Surrogate-model predictions

compound  method  remark  work of separation [J/m²]
P63/mmc Cr2AlC(0001) on I4/m CsAgO(101)  ML-predicted r2SCAN+rVV10  this method failed a lab check: work of separation  0.9